- Mg2ZrCr9 in Pmn21: ML-DFT (r2SCAN) plasma frequency 1.42 eV
- TaMg4Cu5 in P4/mmm: ML-DFT (r2SCAN) plasma frequency 6.17 eV
- BaNiPtGe<sub>2</sub> in I-4m2, No. 119: ML-DFT (r2SCAN) plasma frequency 4.54 eV
- TiRh<sub>5</sub>Zn<sub>4</sub> in P4/mmm, No. 123: ML-DFT (r2SCAN) plasma frequency 4.78 eV